Neural-network predictions (not first-principles results).

According to ML-r²SCAN, B$_{3}$TaTi$_{5}$ [C2/m, #12] has a shear modulus of 117 GPa. At the ML-r²SCAN level, a film of Ba$_{3}$Ca on a-Al$_{2}$O$_{3}$, interfacial oxygen 2 nm⁻² (remark: a learned potential made the glass; this method failed a lab check) shows an EWF of 3.2 eV. According to ML-HSE06, the Cs$_{2}$O$_{4}$PaRb (10-1) surface [P2/m, #10] (from the bulk band edges) has an ionization energy of 3.4 eV. According to ML-r2SCAN+rVV10, amorphous Ge25Sb32Se26Te17 (remark: a learned potential made the glass) has a ρ of 5.4 g/cm^3. According to ML-r²SCAN, AsAtO$_{2}$Te [P2$_{1}$/m, #11] has an electron band mass of 0.5 m_0. At the ML-r2SCAN+rVV10 level, the Ta$_{2}$B (101)/PtS (101) interface (remark: this method failed a lab check) shows a W$_{sep}$ of 3.5 J m-2. According to ML-PBEsol, the Bi$_{2}$Si$_{2}$Ta$_{3}$Ti$_{7}$VZr$_{4}$ (112) surface [P-4m2, #115] has an electron work function of 3.7 eV. At the ML-r²SCAN level, Cu$_{4}$Ge$_{2}$VZn [P4/mmm, #123] shows a plasma frequency ω$_{p}$ of 3.4 eV.